1. junction between In0.8125Al0.125Ga0.0625As and In0.375Al0.625As0.6875Sb0.3125, pseudomorphic on In0.625Al0.375As(001): ML-HSE06+SOC (remark: this method failed a lab check) valence band step from In0.375Al0.625As0.6875Sb0.3125 to In0.8125Al0.125Ga0.0625As -0.09 eV